Estimated by a model fitted to DFT

formula, symmetry, case, method, remark, result
monoclinic HfO2, P21/c, Sn on Hf's site next to interstitial H, ML-predicted HSE, -, binding energy (positive if they attract) (Sn_Hf(0) + H_i(+1) → Sn_Hf–H_i(+1)) 0.1 eV
wurtzite GaN, P63mc, P on N's site next to Te on N's site, ML-estimated HSE, shallow levels aren't counted, transition level below conduction band (+3/+2) 2.77 eV
hexagonal C1 Si1, P63mc, "Ni_i migration, 4H, 2+ charge state", ML-predicted r²SCAN, -, migration barrier 2.26 eV
sapphire (Al2O3), -, As dopant on an O site adjacent to a Hf dopant on an Al site, ML-predicted HSE, shallow levels aren't counted, transition level above valence band (+4/+3) 1.11 eV